trigonal ScPd2ZnCu2 [P-3m1] was studied in ML-r2SCAN, where its interband imaginary permittivity ε″ at 2 eV equals 11.9. Within ML-r²SCAN+rVV10, BaRaYInAs2O2 [C2] is found to have an elastic modulus of 74 GPa. orthorhombic HfPd4Pt3 [Immm] was studied in ML-r2SCAN, where its solar-weighted absorptance of an optically thick sample equals 34.8 %. Within ML-r2SCAN, BaTiCu3Mo2O12 [P-31c] is found to have a mean atomic volume of 12.8 Å³/atom.